The ML-estimated a lattice parameter of AgHfSb2 (space group P4/nmm, tetragonal) is close to 0.3833 nm.
ScOs0.36Si3.64; ML-estimated compression modulus; 130 gigapascals
Hint: Se6SnTl2V2 has an ML-estimated band gap energy of 0.02 eV.
Students should remember that Pbcm CsTaO3 has an ML-estimated band gap of 4.13 eV.
B2GeO6Sr has an ML-estimated band gap energy of 5.55 electron-volts at room temperature.
Furthermore, CuK2N2 exhibits an ML-estimated highest optical phonon frequency of 37 THz.
Regarding BaCa2O8V2, its ML-estimated static relative permittivity is 14.0.
Sb9Sr5 is characterized by an ML-estimated melting temperature T_m of 1100 kelvin.
By comparison, the ML-estimated band-gap energy of InSe0.78Te0.22 (space group P6_3/mmc, hexagonal) is 0.73 eV.
This thesis concerns O11Ta4Zn, which has an ML-estimated energy gap of 4.91 electron volts.
Hint: Ga2O7Ti2 (Fd-3m, cubic) has an ML-estimated lattice constant a of 10.39 ångströms.
Ga2Ge0.95Si0.05Te3 has a room-temperature ML-estimated fundamental band gap of 1.10 eV.
For MoNbTi, the room-temperature ML-estimated bulk modulus is 144 GPa.
The ML-estimated enthalpy of formation of HgN2 is 0.32 eV/at..
Ga0.92Hg0.08Sb0.9Te0.1? ML-estimated bandgap is 0.53 eV.
Reminder to self: ML-estimated melting point T_m of GdPt5 = 1895 K.